compound  method  remark  formation energy E_f [eV/atom]
amorphous BSrOx (B:Sr = 55:45)  ML-r2SCAN+rVV10  a learned potential made the glass  -2.95
amorphous Zr-Al-Si-O-N (cation ratio Zr:Al:Si = 43:38:19, N/(N+O) = 0.05)  ML-r2SCAN+rVV10  a learned potential made the glass  -3.24
amorphous GaSiTeOx (Ga:Si:Te = 41:30:29)  ML-r2SCAN+rVV10  a learned potential made the glass  -2.04
amorphous TiTaHfOx (Ti:Ta:Hf = 47:27:26)  ML-r2SCAN+rVV10  a learned potential made the glass  -3.32
amorphous Si37Fe25Ti21B17 oxide  ML-r2SCAN+rVV10  a learned potential made the glass  -2.78
amorphous hafnium magnesium lanthanum oxide (Mg/(Hf+Mg+La) = 0.05, La/(Hf+Mg+La) = 0.03)  ML-r2SCAN+rVV10  a learned potential made the glass  -3.71
amorphous GeZnWInOx (Ge:Zn:W:In = 41:35:16:8)  ML-r2SCAN+rVV10  a learned potential made the glass  -1.81
amorphous Sb27Ga35Te38  ML-r2SCAN+rVV10  a learned potential made the glass  -0.15